Formula  Functional  Interface energy [J/m²]
TaIr/c-BN(001) stack  ML-r2SCAN  4.0